Estimated by a model fitted to DFT

Formula	Space group	Case	Theory	Binding energy (positive if they attract) (between neutral defects) [eV]
monoclinic HfO2	P21/c	Ag on Hf's site next to Nb on Hf's site	ML-predicted DFT-HSE06	3.29